compound & space group & system & theory & result \\
\hline
gold strontium fluoride Au$_{2}$SrF$_{8}$ & #2 & (01-1) surface, from the bulk band edges & ML-hybrid DFT (HSE06) & CBM depth below vacuum 5.83 eV \\
calcium nitride Ca$_{3}$N$_{2}$ & #12 & - & ML-DFT (r2SCAN) & average LO phonon energy 52.7 meV \\
intermetallic SrIn$_{2}$Sn$_{2}$ & #63 & - & ML-DFT (r2SCAN) & small-sphere absorption in water over the 400–700 nm range 10.2 μm²/μm³ \\
cesium beryllium chloride CsBeCl$_{3}$ & #12 & - & ML-r2SCAN+rVV10 shifted to the HSE06 gap & V$_{d}$ 53.7 \\